Neural-network predictions for materials that may not exist (not first-principles results):

Task: estimate the ML-r2SCAN result for CaZrCu2Ge2 (space group P-3m1).
Answer: imaginary dielectric function ε2 (interband only) at 5 eV 9.5